Estimates from a network trained on simulations for materials that may not exist (not first-principles results)

Compound; Theory; Remark; Result
stack of two FrHg₅Cl₁₁ monolayers; ML-r2SCAN+rVV10; this method failed a lab check; work of separation W_sep 0.378 J m⁻²
amorphous Ta37Si30Y27Sc6 oxynitride with 23% N; an ML model of a learned potential; -; mass density (ρ) 5.66 g/cc